Formula	Space group	Functional	Dimensionless Fröhlich coupling strength for electrons
GdTaO4	Pnc2	ML-r²SCAN	3.7
tetragonal Ni3FeAs2P3	P-4m2	ML-r2SCAN+rVV10 and r2SCAN	0.22
tetragonal Sc2Ra3O5Se	P4/mmm	ML-r²SCAN	2.1
Tl8In4Sn3Te4S8	Cm	ML-r²SCAN	0.9